Estimates from a network trained on simulations for real and hypothetical materials (not calculations).

ML-r2SCAN meta-GGA gives amorphous Ta0.57B0.23Zr0.2 alloy (remark: a learned potential made the glass; the modulus is about 15% above a fully relaxed glass's) a Young's modulus of 155 GPa.